Calculated results with some random noise added

approximate HSE06 run on zinc-blende GaP, 1NN complex of substitutional Te on the P site with the Cd_Ga substitutional defect finished: charge-neutral pair binding energy = 2.12 eV
approximate HSE06 run on 4H-SiC, single N atom replacing C paired with an empty Si lattice site at nearest-neighbour distance (remark: N_C–v_Si can rearrange into a lower defect; v_Si can rearrange into a lower defect) finished: neutral complex dissociation energy = 3.77 eV
approximate HSE06 run on monoclinic ZrO2, Si_Zr-Ti_Zr pair (remark: some electrons of Si_Zr–Ti_Zr(-2) may be the host's own) finished: position of the -1/-2 level above the VBM = 4.74 eV
approximate HSE06 run on zircon-type ZrSiO4, nearest-neighbor pair of P on the Si site and N in place of one O atom finished: (+2/+1) level measured from the valence band maximum = 1.2 eV
approximate HSE06 run on Ge-I, S_Ge substitution next to substitutional silicon on the germanium sublattice finished: transition level above valence band (+2/+1) = 0.07 eV
approximate HSE06 run on alpha-GaN, Al_Ga-Ga_i complex (remark: the host may rearrange around Al_Ga–Ga_i(+1)) finished: binding energy associated with Al_Ga(0) + Ga_i(+1) → Al_Ga–Ga_i(+1) = 0.03 eV
approximate HSE06 run on Hf0.5Zr0.5O2 in hafnia's polar orthorhombic form, with Hf and Zr in alternate (001) planes, Al on Zr's site next to La on Hf's site (remark: the host may rearrange around Al_Zr–La_Hf(0)) finished: E(0/-2) − E_VBM = 1.39 eV
approximate HSE06 run on alpha-quartz SiO2 in P3221, Sn replacing a Si atom beside Ga substituting for Si finished: energy lowering upon pairing, Ga_Si(-1) + Sn_Si(0) → Ga_Si–Sn_Si(-1) = -0.06 eV